Surrogate-model predictions

- MgCu2-type YPt2 (100) on a pyroxene-type BiGaO3 (001) substrate: surrogate r2SCAN+rVV10 (remark: this method failed a lab check: work of separation) separation work 2 J m⁻²
- cubic YB12 (100) on a face-centered cubic Al (100) substrate: surrogate r2SCAN+rVV10 separation work 3 J m⁻²
- orthorhombic NiGe (001) on a monoclinic TaSb2 (001) substrate: surrogate r2SCAN+rVV10 separation work 2.6 J m⁻²
- Fm-3m ZrN(100) on P4/mmm NbIr(100): surrogate r2SCAN+rVV10 separation work 3.4 J m⁻²
- Al(111) on KCl(110) (rock salt structure): surrogate r2SCAN+rVV10 (remark: this method failed a lab check: a work of adhesion's change between two substrates) ideal work of separation (W_sep) 0.4 J m⁻²
- B35 CoSn (20-21) on an orthorhombic perovskite YScO3 (110) substrate: surrogate r2SCAN+rVV10 (remark: this method failed a lab check: work of separation) separation work 1.2 J m⁻²
- cubic KBr (110) on a cubic Rb2O (110) substrate: surrogate r2SCAN+rVV10 separation work 0.7 J m⁻²
- orthorhombic AlO2H (100) on an orthorhombic ScAlO3 (001) substrate: surrogate r2SCAN+rVV10 separation work 1.9 J m⁻²
- tetragonal RbN3 (100) on a chalcopyrite-type CuPN2 (110) substrate: surrogate r2SCAN+rVV10 separation work 0.6 J m⁻²
- tetragonal CoPt (100) on a hexagonal Nb4AlC3 (0001) substrate: surrogate r2SCAN+rVV10 separation work 5.3 J m⁻²
- Pm-3m MgAu(110) on C2/m As2Te3(201): surrogate r2SCAN+rVV10 (remark: this method failed a lab check: work of separation) separation work 0.8 J m⁻²
- cubic RuAl (100) on a monoclinic MoO2 (010) substrate: surrogate r2SCAN+rVV10 separation work 2.7 J m⁻²